a hexagonal SrPt(20$\bar{2}$1) slab [#194] was studied in ML-r2SCAN meta-GGA, where its WF equals 2.66 eV.

As$_{15}$Si$_{4}$Te$_{81}$ glass was studied in ML-r2SCAN+D3 (remark: a learned potential made the glass), where its ΔE$_{f}$ equals 0.12 eV per atom.

Within ML-r2SCAN+rVV10, monoclinic K$_{2}$YAcSe$_{4}$ [#10] (remark: without LO-TO splitting) is found to have a highest optical phonon frequency at Γ of 189 cm⁻¹.

TaAs(103) with a Ta$_{2}$O$_{5}$(110) overlayer was studied in ML-r2SCAN+rVV10 (remark: this method failed a lab check), where its ideal work of separation (W$_{sep}$) equals 0.88 J m-2.

cubic Eu$_{2}$Ge$_{2}$O$_{7}$ [#227] was studied in ML-r2SCAN meta-GGA, where its hole effective mass equals 5.2 m_e.

rhombohedral NaK$_{2}$RuPdH$_{12}$ [#160] was studied in ML-r2SCAN meta-GGA, where its G equals 12.0 GPa.

rhombohedral MgNi$_{6}$Rh$_{3}$Se$_{12}$O [#161] was studied in ML-HSE06 hybrid DFT, where its predicted band gap E$_{g}$ equals 0.00 eV.

Within ML-r2SCAN+rVV10 with HSE06 band edges, CaHBr(001) grown on BaZrO$_{3}$(100), fit 2 is found to have a barrier height for holes going from CaHBr to BaZrO$_{3}$ of -1.34 eV.

Sm replacing Ge in tetragonal CaGeLi2O4 [I-42m] was studied in ML-HSE06 hybrid DFT (remark: further charges may be stable; 4f levels left out), where its charge-state transition level (0/−1) referenced to the VBM equals 1.57 eV.

Within ML-HSE06 hybrid DFT, amorphous S86Y14 oxide (remark: a learned potential made the glass) is found to have a predicted band gap (tail states included) of 5.53 eV.

Within ML-r2SCAN with HSE06 band edges, Ta2AlC on Si(001), with segregated P (remark: this method failed a lab check) is found to have an n-type SBH of 0.24 eV.

IrSbSe [Pmn21] was studied in ML-HSE06 hybrid DFT, where its predicted band gap E$_{g}$ equals 1.14 eV.